| crystal | space group | system | method | ionization energy [eV] |
|---|---|---|---|---|
| Sr2GeO4 | P4122 | (211) surface | ML-PBEsol | 4.65 |
| Rb7Ti8O20 | P21/m | (010) surface | ML-r2SCAN | 3.93 |
| Al7InLa8O24 (210) surface | No. 221 | - | ML-r2SCAN | 5.70 |
| BiCaK (100) surface | No. 62 | - | ML-r²SCAN+rVV10 | 2.71 |
| MoCuCa2O6 (010) surface | No. 14 | - | ML-PBEsol | 5.93 |
| Ni15Ti4O24 | Cm | (31-3) surface | ML-r2SCAN | 4.94 |
| Be3Zn2Se4S (100) surface | No. 4 | - | ML-r²SCAN+rVV10 | 6.40 |
| AsHO2 (100) surface | No. 33 | - | ML-r2SCAN | 6.50 |
| AlBe2CuS4 (102) surface | No. 121 | - | ML-r2SCAN | 5.67 |
| Ta12LuGd3O36 (010) surface | No. 8 | - | ML-r2SCAN | 6.76 |
| RbP15 | P-1 | (001) surface | ML-r²SCAN+rVV10 | 4.72 |
| NpTl3O4 (001) surface | No. 121 | - | ML-r²SCAN+rVV10 | 4.52 |
| Mo2CaS3 (010) surface | No. 2 | - | ML-r2SCAN | 3.58 |
| InNaS2 (11-23) surface | No. 167 | - | ML-r²SCAN+rVV10 | 5.60 |
| ThVO4 | Cmc21 | (010) surface | ML-r2SCAN | 5.03 |
| SrCaAuSb | F-43m | (211) surface | ML-r²SCAN+rVV10 | 3.21 |
| Au2Te3O10 (100) surface | No. 36 | - | ML-r²SCAN+rVV10 | 7.40 |
| SrS3O10 (001) surface | No. 14 | - | ML-r2SCAN | 8.88 |
| In3AgP2Se2 (113) surface | No. 115 | - | ML-r²SCAN+rVV10 | 5.49 |
| SrCdSnSe4 | Ama2 | (100) surface | ML-r²SCAN+rVV10 | 5.40 |
| AlAs (100) surface | No. 136 | - | ML-r²SCAN+rVV10 | 5.74 |
| Lu2BaSe4 (100) surface | No. 62 | - | ML-r²SCAN+rVV10 | 4.38 |
| MnBr (0001) surface | No. 166 | - | ML-r2SCAN | 5.50 |
| AgMg3Y7SrSe12O3 (021) surface | No. 2 | - | ML-r2SCAN | 5.29 |